* interface of InAs1−xPx (x = 0.6875) with In0.9375Al0.0625As0.3125P0.6875, coherently strained to (001)-oriented GaSb: ML-HSE06 + spin-orbit coupling (remark: this method failed a lab check) VBM of InAs0.3125P0.6875 relative to In0.9375Al0.0625As0.3125P0.6875 0.00 eV
* In0.75Ga0.25As/Al0.0625Ga0.9375Sb on GaAs(001): ML-HSE06 + spin-orbit coupling (remark: this method failed a lab check) VBM of In0.75Ga0.25As relative to Al0.0625Ga0.9375Sb -0.83 eV
* interface of GaAs with In0.5625Al0.4375As0.6875P0.3125, coherently strained to (001)-oriented AlAs: ML-HSE06 + spin-orbit coupling (remark: this method failed a lab check) VBM of GaAs relative to In0.5625Al0.4375As0.6875P0.3125 0.23 eV
* interface of InxGa1−xAs (x = 0.3125) with GaP1−xSbx (x = 0.4375), coherently strained to (001)-oriented InP: ML-HSE06 + spin-orbit coupling (remark: this method failed a lab check) VBM of In0.3125Ga0.6875As relative to GaP0.5625Sb0.4375 -0.20 eV
* interface of GaAs1−xSbx (x = 0.9375) with Hg0.0625Mg0.9375S0.6875Te0.3125, coherently strained to (001)-oriented GaP0.3125Sb0.6875: ML-HSE06 + spin-orbit coupling (remark: this method failed a lab check) VBM of GaAs0.0625Sb0.9375 relative to Hg0.0625Mg0.9375S0.6875Te0.3125 1.80 eV
* Hg0.375Cd0.125Mg0.5Te/Hg0.4375Zn0.5625Te on CdTe(001): ML-HSE06 + spin-orbit coupling (remark: this method failed a lab check) VBM of Hg0.375Cd0.125Mg0.5Te relative to Hg0.4375Zn0.5625Te -0.44 eV
* interface of In0.625Al0.375As0.5625Sb0.4375 with InxAl1−xSb (x = 0.0625), coherently strained to (001)-oriented Ga0.0625Al0.9375Sb: ML-HSE06 + spin-orbit coupling (remark: this method failed a lab check) VBM of In0.625Al0.375As0.5625Sb0.4375 relative to In0.0625Al0.9375Sb -0.03 eV
* interface of MgS0.4375Se0.5Te0.0625 with In0.6875Ga0.3125As0.5P0.5, coherently strained to (001)-oriented InP: ML-HSE06 + spin-orbit coupling (remark: this method failed a lab check) VBM of MgS0.4375Se0.5Te0.0625 relative to In0.6875Ga0.3125As0.5P0.5 -1.36 eV
* interface of InxAl1−xAs (x = 0.625) with AlP1−xSbx (x = 0.5), coherently strained to (001)-oriented GaAs: ML-HSE06 + spin-orbit coupling (remark: this method failed a lab check) VBM of In0.625Al0.375As relative to AlP0.5Sb0.5 -0.05 eV
* interface of Zn0.375Cd0.625S0.0625Se0.9375 with In0.375Ga0.625As0.8125Sb0.1875, coherently strained to (001)-oriented InAs: ML-HSE06 + spin-orbit coupling (remark: this method failed a lab check) VBM of Zn0.375Cd0.625S0.0625Se0.9375 relative to In0.375Ga0.625As0.8125Sb0.1875 -1.03 eV
* interface of GaAs1−xSbx (x = 0.9375) with In0.5Ga0.5As0.5Sb0.5, coherently strained to (110)-oriented GaAs: ML-HSE06 + spin-orbit coupling (remark: this method failed a lab check) VBM of GaAs0.0625Sb0.9375 relative to In0.5Ga0.5As0.5Sb0.5 0.26 eV
* Si0.5Ge0.5/In0.1875Ga0.8125As0.25P0.75 on Ge(001): ML-HSE06 + spin-orbit coupling (remark: this method failed a lab check) VBM of Si0.5Ge0.5 relative to In0.1875Ga0.8125As0.25P0.75 0.42 eV
* interface of In0.6875Ga0.3125As0.25P0.75 with MgS1−xSex (x = 0.5625), coherently strained to (110)-oriented AlSb: ML-HSE06 + spin-orbit coupling (remark: this method failed a lab check) VBM of In0.6875Ga0.3125As0.25P0.75 relative to MgS0.4375Se0.5625 1.61 eV
* interface of InxGa1−xSb (x = 0.3125) with AlAs1−xSbx (x = 0.75), coherently strained to (001)-oriented Al0.625Ga0.375Sb: ML-HSE06 + spin-orbit coupling (remark: this method failed a lab check) VBM of In0.3125Ga0.6875Sb relative to AlAs0.25Sb0.75 0.58 eV
* interface of HgxCd1−xTe (x = 0.625) with HgxCd1−xTe (x = 0.125), coherently strained to (001)-oriented CdTe: ML-HSE06 + spin-orbit coupling (remark: this method failed a lab check) VBM of Hg0.625Cd0.375Te relative to Hg0.125Cd0.875Te 0.24 eV
* interface of ZnxCd1−xTe (x = 0.0625) with CdTe, coherently strained to (001)-oriented ZnSe0.25Te0.75: ML-HSE06 + spin-orbit coupling (remark: this method failed a lab check) VBM of Zn0.0625Cd0.9375Te relative to CdTe -0.01 eV
* Hg0.5625Cd0.4375Se/Cd0.25Mg0.75Se on ZnTe(001): ML-HSE06 + spin-orbit coupling (remark: this method failed a lab check) VBM of Hg0.5625Cd0.4375Se relative to Cd0.25Mg0.75Se 0.80 eV
* interface of AlP with InxGa1−xAs (x = 0.25), coherently strained to (110)-oriented GaAs: ML-HSE06 + spin-orbit coupling (remark: this method failed a lab check) VBM of AlP relative to In0.25Ga0.75As -1.07 eV
* interface of Zn0.625Cd0.375S0.9375Te0.0625 with CdxMg1−xS (x = 0.25), coherently strained to (001)-oriented Zn0.6875Cd0.3125Se: ML-HSE06 + spin-orbit coupling (remark: this method failed a lab check) VBM of Zn0.625Cd0.375S0.9375Te0.0625 relative to Cd0.25Mg0.75S 1.00 eV
* In0.75Al0.25As/Al0.25Ga0.75As0.0625Sb0.9375 on Al0.8125Ga0.1875Sb(001): ML-HSE06 + spin-orbit coupling (remark: this method failed a lab check) VBM of In0.75Al0.25As relative to Al0.25Ga0.75As0.0625Sb0.9375 -0.47 eV
* interface of In0.125Ga0.875As0.6875P0.3125 with Al0.25Ga0.75As0.5625P0.4375, coherently strained to (110)-oriented GaAs0.75P0.25: ML-HSE06 + spin-orbit coupling (remark: this method failed a lab check) VBM of In0.125Ga0.875As0.6875P0.3125 relative to Al0.25Ga0.75As0.5625P0.4375 0.28 eV
* interface of In0.5Ga0.5As0.1875P0.8125 with Si1−xGex (x = 0.9375), coherently strained to (110)-oriented GaAs: ML-HSE06 + spin-orbit coupling (remark: this method failed a lab check) VBM of In0.5Ga0.5As0.1875P0.8125 relative to Si0.0625Ge0.9375 -0.82 eV
* interface of In0.625Al0.375As0.3125P0.6875 with GaAs, coherently strained to (110)-oriented GaAs0.625Sb0.375: ML-HSE06 + spin-orbit coupling (remark: this method failed a lab check) VBM of In0.625Al0.375As0.3125P0.6875 relative to GaAs -0.54 eV
* Al0.25Ga0.75As0.625Sb0.375/GaAs on InP(001): ML-HSE06 + spin-orbit coupling (remark: this method failed a lab check) VBM of Al0.25Ga0.75As0.625Sb0.375 relative to GaAs 0.06 eV
* interface of InAs with GaAs1−xSbx (x = 0.875), coherently strained to (001)-oriented In0.1875Al0.8125As0.1875Sb0.8125: ML-HSE06 + spin-orbit coupling (remark: this method failed a lab check) VBM of InAs relative to GaAs0.125Sb0.875 -0.54 eV
* interface of InxGa1−xAs (x = 0.875) with AlAs1−xSbx (x = 0.3125), coherently strained to (001)-oriented InP: ML-HSE06 + spin-orbit coupling (remark: this method failed a lab check) VBM of In0.875Ga0.125As relative to AlAs0.6875Sb0.3125 0.22 eV
* interface of Si1−xGex (x = 0.90625) with CdxMg1−xS (x = 0.6875), coherently strained to (110)-oriented AlAs0.4375Sb0.5625: ML-HSE06 + spin-orbit coupling (remark: this method failed a lab check) VBM of Si0.09375Ge0.90625 relative to Cd0.6875Mg0.3125S 2.21 eV
* interface of In0.3125Ga0.6875As0.5625Sb0.4375 with InAs, coherently strained to (001)-oriented InP: ML-HSE06 + spin-orbit coupling (remark: this method failed a lab check) VBM of In0.3125Ga0.6875As0.5625Sb0.4375 relative to InAs 0.32 eV
* interface of Al0.75Ga0.25As0.4375P0.5625 with AlxGa1−xP (x = 0.75), coherently strained to (001)-oriented ZnS0.9375Te0.0625: ML-HSE06 + spin-orbit coupling (remark: this method failed a lab check) VBM of Al0.75Ga0.25As0.4375P0.5625 relative to Al0.75Ga0.25P 0.34 eV
* Al0.3125Ga0.6875As0.0625P0.9375/AlAs0.75P0.25 on InP(001): ML-HSE06 + spin-orbit coupling (remark: this method failed a lab check) VBM of Al0.3125Ga0.6875As0.0625P0.9375 relative to AlAs0.75P0.25 0.25 eV
* interface of Ge with Al0.3125Ga0.6875As0.75Sb0.25, coherently strained to (001)-oriented InP: ML-HSE06 + spin-orbit coupling (remark: this method failed a lab check) VBM of Ge relative to Al0.3125Ga0.6875As0.75Sb0.25 0.54 eV
* interface of In0.4375Al0.5625As0.75Sb0.25 with MgS0.125Se0.4375Te0.4375, coherently strained to (001)-oriented ZnTe: ML-HSE06 + spin-orbit coupling (remark: this method failed a lab check) VBM of In0.4375Al0.5625As0.75Sb0.25 relative to MgS0.125Se0.4375Te0.4375 1.14 eV